Approximate values from a learned model for possibly hypothetical materials (not first-principles results):

[ML-r2SCAN+rVV10 with HSE06 band edges] monolayer BiOCl supported on Mo(110) (remark: this method failed a lab check): ΦBn = -0.43 eV
[ML-r2SCAN+rVV10 with HSE06 band edges] monolayer TiS3 on Co(10-10) (remark: this method failed a lab check): ΦBn = 0.14 eV
[ML-r2SCAN+rVV10 with HSE06 band edges] monolayer BiOCl supported on ZrSiSe (remark: this method failed a lab check): ΦBn = 0.22 eV
[ML-r2SCAN+rVV10 with HSE06 band edges] monolayer WSe₂ supported on NbS₂ (remark: this method failed a lab check): ΦBn = 1.92 eV